| Compound | Functional | Remark | Formation energy [eV/atom] |
|---|---|---|---|
| non-crystalline Sn26.6Ge5.1In2O66.3 | ML-r2SCAN+rVV10 | a learned potential made the glass | -1.72 |